# Output of a DFT surrogate for possibly hypothetical materials (not simulated directly)

We ran ML-r2SCAN+rVV10 on a (11-1)-oriented monoclinic C12H16B2CaO6 surface (C2/c) and found that its ionization energy is 5.91 eV.
We ran ML-r²SCAN on a (11-20)-oriented rhombohedral AlCaAsS surface (R3m) and found that its ionization energy is 4.72 eV.
We ran ML-r²SCAN on the (11-22) surface of Be3GaAlSi6O18 (P-31c) and found that its ionization energy is 7.34 eV.
We ran ML-r2SCAN+rVV10 on the (001) surface of TlOBr (Pmmn) and found that its ionization energy is 7.53 eV.
We ran ML-r2SCAN+rVV10 on a (010)-oriented monoclinic Tl2O2Se surface (Cc) and found that its ionization energy is 4.97 eV.
We ran ML-r²SCAN on a (010)-oriented orthorhombic InSm3S6 surface (Pnnm) (remark: 4f levels left out) and found that its ionization energy is 5.80 eV.
We ran ML-r²SCAN on a (310)-oriented cubic Ca4GeSnO8 surface (F-43m) and found that its ionization energy is 4.60 eV.
We ran ML-r²SCAN on the (0001) surface of Cs2BaCl4 (R-3) and found that its ionization energy is 6.31 eV.